Approximate values: calculated results with some random noise added.

The approximate r²SCAN+rVV10 value of the interface separation energy for silver(110) on a neodymium scandate (001) substrate (remark: this method failed a lab check: work of separation) is 1.14 J/m2.
The predicted interface separation energy for chromium aluminum carbide (10-10) on a niobium(110) substrate, using approximate r²SCAN+rVV10, is about 3.46 J/m2.
Approximate r²SCAN+rVV10 interface separation energy for tin(100) on a Cu3Al(100) substrate: about 2.08 J/m2.
The short answer is that the approximate r²SCAN+rVV10 work of interfacial separation per unit area for La(111) on NbB(111) (CrB structure) is 2.98 J/m2.
Based on approximate r²SCAN+rVV10, the interface separation energy for tantalum diboride (10-11) on an indium niobate (110) substrate (remark: this method failed a lab check: work of separation) is estimated at 1.7 J/m2.
At the approximate r²SCAN+rVV10 level, the interface separation energy for hexagonal boron nitride (0001) on a lanthanum fluorosulfide (001) substrate is about 0.43 J/m2.
Result for zinc(0001) on a Ta6S(001) substrate, approximate r²SCAN+rVV10 level, interface separation energy: 3.84 J/m2.
The approximate r²SCAN+rVV10 result for the interface separation energy of copper dialuminide (211) on a ScAl3N4(010) [wurtzite (11-20)] substrate (remark: this method failed a lab check: work of separation) is 1.83 J/m2.
The approximate r²SCAN+rVV10 functional places the interface separation energy for Li2CeP2(0001) on a cubic zirconia(111) substrate at about 0.73 J/m2.
For indium(101) on a strontium titanate (100) substrate (remark: this method failed a lab check: work of separation), approximate r²SCAN+rVV10 gives the interface separation energy as 1.0 J/m2.
Note on Ti2AlC(0001) on a tantalum(V) nitride (001) substrate (remark: this method failed a lab check: work of separation): interface separation energy with approximate r²SCAN+rVV10 is 4.64 J/m2.
The approximate r²SCAN+rVV10 data give the interface separation energy for platinum digermanide (010) on a 1T'-MoTe2(001) substrate as 1.33 J/m2.
We report the approximate r²SCAN+rVV10 interface separation energy for tellurium(10-10) on a lutetium phosphate (100) substrate as about 0.7 J/m2.
Q: What is the approximate r²SCAN+rVV10 interface separation energy for Co2AlSi2(0001) on a silicon(111) substrate (remark: this method failed a lab check: work of separation)? A: about 2.55 J/m2.
